Surrogate-model predictions

Q: What does ML-estimated HSE06 give for a F atom occupying an O lattice site adjacent to an interstitial Cr atom in ferroelectric orthorhombic hafnium oxide (remark: shallow levels aren't counted)?
A: The trap level Et − Ev (1+/0) is 4.72 eV.

Q: What does estimated HSE06 give for a Nb atom occupying a Ga lattice site adjacent to a Ti atom occupying a Ga lattice site in beta-gallium oxide (remark: shallow levels aren't counted)?
A: The trap level Et − Ev (2+/1+) is 3.09 eV.

Task: estimate the ML-predicted HSE06 result for In on Al's site next to Mo on Al's site in alpha-Al2O3 [R-3c] (remark: shallow levels aren't counted).
Answer: trap level Et − Ev (1-/2-) 7.37 eV

Q: What does ML-estimated HSE06 give for a Be atom occupying a Si lattice site adjacent to an In atom occupying a Si lattice site in 4H-silicon carbide (remark: shallow levels aren't counted)?
A: The trap level Et − Ev (1-/2-) is 1.11 eV.